chalcopyrite BeGeP2, phosphorus vacancy (V_P) by ML-r2SCAN with HSE06 band edges (remark: further charges may be stable) -> charge-state transition level (+/0) referenced to the VBM 0.5 eV
KGaCr2O8 (space group C2/m), O vacancy by ML-HSE06 (remark: further charges may be stable) -> charge-state transition level (+/0) referenced to the VBM 3.4 eV
YVO4 (space group I41/amd), interstitial Li by ML-DD-RSH-CAM (remark: further charges may be stable) -> charge-state transition level (+/0) referenced to the VBM 4.4 eV
C10H10N2S6Zn (space group C2/c), substitutional oxygen impurity at the nitrogen site (O_N) by ML-r2SCAN+rVV10 with HSE06 band edges (remark: further charges may be stable) -> charge-state transition level (+/0) referenced to the VBM 1.2 eV
HfO2 (space group C2/c), substitutional titanium impurity at the hafnium site (Ti_Hf) by ML-r2SCAN with HSE06 band edges (remark: further charges may be stable) -> charge-state transition level (+/0) referenced to the VBM 0.6 eV
C18H15NO4 (space group P-1), interstitial oxygen (O_i) by ML-HSE06 (remark: further charges may be stable) -> charge-state transition level (+/0) referenced to the VBM 0.4 eV
MgBeSi2As4 (space group I-4), substitutional aluminum impurity at the beryllium site (Al_Be) by ML-HSE06 (remark: further charges may be stable) -> charge-state transition level (+/0) referenced to the VBM 1.7 eV
WMoS4 (space group Amm2), hydrogen interstitial (H_i) by ML-HSE06 (remark: further charges may be stable) -> charge-state transition level (+/0) referenced to the VBM 1.0 eV
CsRbSiTeS2 (space group C2/m), substitutional fluorine impurity at the tellurium site (F_Te) by ML-r2SCAN+rVV10 with HSE06 band edges (remark: further charges may be stable) -> charge-state transition level (+/0) referenced to the VBM 1.8 eV
BaZnSnS4 (space group Fdd2), substitutional selenium impurity at the tin site (Se_Sn) by ML-HSE06 (remark: further charges may be stable) -> charge-state transition level (+/0) referenced to the VBM 1.1 eV
MgTe (space group P63/mmc), Nb on Te's site by ML-HSE06 (remark: further charges may be stable) -> charge-state transition level (+/0) referenced to the VBM 0.8 eV
Mg4BeSe5 (space group P-62m), interstitial Be by ML-HSE06 (remark: further charges may be stable) -> charge-state transition level (+/0) referenced to the VBM 2.7 eV
CdSc2O4 (space group Fd-3m), substitutional nitrogen impurity at the oxygen site (N_O) by ML-r2SCAN with HSE06 band edges (remark: further charges may be stable) -> charge-state transition level (+/0) referenced to the VBM 1.3 eV
Ba2MgGa2P4 (space group C2/m), Er on Ba's site by ML-DD-RSH-CAM (remark: further charges may be stable; 4f levels left out) -> charge-state transition level (+/0) referenced to the VBM 0.9 eV
CuRhO2 (space group P6_3/mmc), interstitial copper (Cu_i) by ML-r2SCAN with HSE06 band edges (remark: further charges may be stable) -> charge-state transition level (+/0) referenced to the VBM 2.1 eV
Zn2Sn2AsP3 (space group C2), substitutional antimony impurity at the tin site (Sb_Sn) by ML-HSE06 (remark: further charges may be stable) -> charge-state transition level (+/0) referenced to the VBM 1.2 eV